{"formula": "Ir (111) deposited on Mo-terminated rhombohedral MoB2-structured MoB2 (0001)", "xc": "ML-r²SCAN+rVV10", "remark": "this method failed a lab check", "work of interfacial separation per unit area [J m-2]": 5.92}
{"formula": "tetragonal Al3VIn2Ni2", "sg": "P-4m2, no. 115", "xc": "ML-DFT (r2SCAN)", "predicted band-gap energy [eV]": 0.00}